Machine-learning estimates, not calculations

crystal; functional; remark; work of separation [J/m²]
P63/mmc AlTi4N3(0001)/I4/mmm Ba4Sb2O(001); ML-r2SCAN+rVV10; this method failed a lab check: work of separation; 1.52
Fm-3m PbF2(110)/P4/nmm PrOBr(001); ML-r2SCAN+rVV10; -; 0.26
P63/mmc PdTe(10-10) on P6/mmm BaAg5(0001); ML-r2SCAN+rVV10; -; 1.38
Fm-3m Pt(110)/R-3m Sr2NI(10-14); ML-r2SCAN+rVV10; this method failed a lab check: work of separation; 2
P63/mmc Zn(0001)/R-3m HgIn(10-14); ML-r2SCAN+rVV10; -; 1.08
Fm-3m Rh(110) on R-3c Ti2O3(01-12); ML-r2SCAN+rVV10; -; 3.16
Fm-3m Cu(111) on R-3m KLaTe2(0001); ML-r2SCAN+rVV10; this method failed a lab check: work of separation; 0.34
Pnma Ru2Si(010)/P63/mcm Ti5Si3(10-10); ML-r2SCAN+rVV10; -; 5.11
P-4m2 CdZnTe2(001) [zincblende (100)]/P4/nmm Bi2OS2(001); ML-r2SCAN+rVV10; -; 0.35
Cr(110)/PtCoO2(01−12) (delafossite type) interface; ML-r2SCAN+rVV10; this method has passed no lab check, and failed one on pairs that react; 3.7
R-3m PdCoO2(0001)/P21/c LaVO4(001); ML-r2SCAN+rVV10; this method failed a lab check: work of separation; 1.62
Pm-3m ScF3(110)/Fm-3m TmN(100); ML-r2SCAN+rVV10; -; 0.72
Pm-3n V3Sb(100)/Pm-3m LiTl(100); ML-r2SCAN+rVV10; -; 2.2
Os(0001)/LaInO3(010) (orthorhombic perovskite type) interface; ML-r2SCAN+rVV10; this method failed a lab check: a work of adhesion's change between two substrates; 2.4
P63/mcm Y5Ge3(0001) on Pm-3m LuPd(111); ML-r2SCAN+rVV10; -; 2.75
F-43m GaAs(110)/R-3c InF3(01-12); ML-r2SCAN+rVV10; -; 0.84
I4/mmm Y2BiO2(001) on Fm-3m Pd(100); ML-r2SCAN+rVV10; -; 3.57
Zr(0001)/TiSi2(111) (C54 structure) interface; ML-r2SCAN+rVV10; this method has passed no lab check, and failed one on pairs that react; 3.71
I41/amd ScPO4(110)/C2/c CaGa4O7(100); ML-r2SCAN+rVV10; -; 1.13
Pm-3m NbIr3(110)/F-43m YPtSb(110); ML-r2SCAN+rVV10; this method failed a lab check: work of separation; 3.76
Pm-3m NbRh3(110)/Im-3m Mo(110); ML-r2SCAN+rVV10; -; 5.04
Fm-3m KI(100)/Cmc21 Bi2SiO5(100); ML-r2SCAN+rVV10; -; 0.45
P63/mmc Ti(10-11) on 4H SiC(10-10); ML-r2SCAN+rVV10; this method failed a lab check: work of separation; 4.87
AgMg(110)/Sr-terminated SrSnO3(010) (orthorhombic perovskite type) interface; ML-r2SCAN+rVV10; this method failed a lab check: a work of adhesion's change between two substrates; 1.04